Estimated by a model fitted to DFT

[ML-predicted HSE06 hybrid DFT] monoclinic HfO2 (P21/c, No. 14), substitutional Ta impurity at the Hf site paired with a substitutional Ti impurity at the Hf site (Ta_Hf–Ti_Hf): binding energy (positive if they attract) (Ta_Hf(0) + Ti_Hf(-1) → Ta_Hf–Ti_Hf(-1)) = 0.12 eV
[ML-estimated r2SCAN meta-GGA] 3C-SiC, Ti diffusing interstitially, q = 0: migration barrier = 2.07 eV